These calculated values have been blurred a little, so none is exact

compound & symmetry & system & functional & remark & result \\
\hline
monoclinic HfO2 & P21/c & Mg on Hf's site next to Si on Hf's site & approximate DFT-HSE06 & some electrons of Mg_Hf–Si_Hf(-3) may be the host's own; some electrons of Mg_Hf–Si_Hf(-4) may be the host's own; Mg_Hf–Si_Hf(-4) may not be converged & E(4-/3-) - E$_{VBM}$ 5.28 eV \\
AsGa & - & As–Sn defect pair (As$_\text{Ga}$–Sn$_\text{Ga}$) & approximate DFT-HSE06 & - & E(+/2+) - E$_{VBM}$ 1 eV \\
beta-N$_4$Si$_3$ & - & Hf–O defect pair (Hf$_\text{Si}$–O$_\text{N}$) & approximate DFT-HSE06 & the host may rearrange around Hf_Si–O_N(-1) & E(-/+) - E$_{VBM}$ 4.08 eV \\
quartz (O$_2$Si) & P3$_2$21 & Mg–F defect pair (Mg$_\text{Si}$–F$_\text{i}$) & approximate DFT-HSE06 & Mg_Si–F_i(+1) can rearrange into a lower defect; the host may rearrange around Mg_Si–F_i(+1); Mg_Si–F_i(0) can rearrange into a lower defect; Mg_Si–F_i can rearrange into a lower defect & E(0/+) - E$_{VBM}$ 1.62 eV \\
Si & - & Ge–C defect pair (Ge$_\text{Si}$–C$_\text{i}$) & approximate DFT-HSE06 & - & E(-/0) - E$_{VBM}$ 1.22 eV \\
sinoite (N$_2$OSi$_2$) & - & C–vacancy defect pair (C$_\text{N}$–V$_\text{N}$) & approximate DFT-HSE06 & C_N–v_N(0) can rearrange into a lower defect; C_N–v_N can rearrange into a lower defect & E(-/0) - E$_{VBM}$ 4.22 eV \\
GaN & - & Be–F defect pair (Be$_\text{Ga}$–F$_\text{i}$) & approximate DFT-HSE06 & Be_Ga–F_i can rearrange into a lower defect & E(-/0) - E$_{VBM}$ 1.64 eV \\
alpha-Al2O3 & R-3c & Ge on Al's site next to a vacancy of Al & approximate DFT-HSE06 & Ge_Al–v_Al(+2) can rearrange into a lower defect; the host may rearrange around Ge_Al–v_Al(+2); Ge_Al–v_Al can rearrange into a lower defect & E(+/2+) - E$_{VBM}$ 0.45 eV \\